# A fitted model's guesses for real and hypothetical materials (not simulated directly)

barium cadmium vanadium oxide (Ba2CdV2O8) (#166) by ML-r²SCAN → universal anisotropy index 0.41
V3Ni12Ga (P4/mmm) by ML-r²SCAN → universal anisotropy index 0.53
CuO7P2Sn (#15) by ML-r²SCAN → universal anisotropy index 2.03
Sr-Ni-Cu compound SrNi2Cu3 (#191) by ML-r²SCAN → universal anisotropy index 0.157
MgCo6Te6 (C2/m) by ML-r²SCAN+rVV10 → universal anisotropy index 0.49
Pd-Ni-In compound Pd2NiIn (#225) by ML-r²SCAN → universal anisotropy index 4.0
Au2NiSb3 (#71) by ML-r²SCAN → universal anisotropy index 1.64
Mo-Sc-Au compound MoSc2Au2 (#123) by ML-r²SCAN → universal anisotropy index 0.70
barium palladium aluminum antimonide (Ba2Pd4AlSb3) (#115) by ML-r²SCAN → universal anisotropy index 0.49
lanthanum manganese iridium silicide (La2MnIrSi4) (#38) by ML-r²SCAN → universal anisotropy index 0.153
GaCr(BO3)2 (R-3) by ML-r²SCAN+U → universal anisotropy index 0.55
calcium manganese niobium oxide (Ca2MnNbO6) (#11) by ML-r²SCAN+U → universal anisotropy index 0.231
O2Sc2Te (#139) by ML-r²SCAN+rVV10 → universal anisotropy index 3.2
lanthanum tungsten boride (LaWB4) (#191) by ML-r²SCAN → universal anisotropy index 0.217
silver manganese tantalum oxide (AgMnTaO4) (#74) by ML-r²SCAN → universal anisotropy index 1.48
C2NbSi2Ti3 (#156) by ML-r²SCAN → universal anisotropy index 0.30
LaAgNi (Pmma) by ML-r²SCAN → universal anisotropy index 0.77
zirconium tantalum carbide (ZrTa2C2) (#71) by ML-r²SCAN → universal anisotropy index 0.40
Sc-Zr-In compound Sc5ZrIn4 (#47) by ML-r²SCAN → universal anisotropy index 2.03
Ag3Al21Ba6Pd8Ru (#129) by ML-r²SCAN → universal anisotropy index 0.65
MnSn3 (I4/mmm) by ML-r²SCAN → universal anisotropy index 0.42
tungsten iron phosphide (WFe5P3) (#38) by ML-r²SCAN → universal anisotropy index 0.150
IrO5W (#9) by ML-r²SCAN → universal anisotropy index 2.39
Sr-Ca-Pt-Zn compound SrCaPt2Zn (#4) by ML-r²SCAN → universal anisotropy index 0.30
titanium gallium carbide (Ti2GaC) (#194) by ML-r²SCAN → universal anisotropy index 0.032
BaPAsO6 (P312) by ML-r²SCAN → universal anisotropy index 2.07
Ca-Ga-Ni compound Ca2GaNi6 (#164) by ML-r²SCAN → universal anisotropy index 0.40
Hf3VPd4Sn4 (P-43m) by ML-r²SCAN → universal anisotropy index 0.087
scandium gallium copper germanide (ScGa2Cu34Ge) (#6) by ML-r²SCAN → universal anisotropy index 0.77
Pt-Rh-Zn compound Pt2RhZn3 (#166) by ML-r²SCAN → universal anisotropy index 0.72
ordered ZnGe0.5Si0.5P2 (#162) by ML-r²SCAN → universal anisotropy index 0.38
Ti-Ga-Nb compound TiGa5Nb6 (#12) by ML-r²SCAN → universal anisotropy index 3.1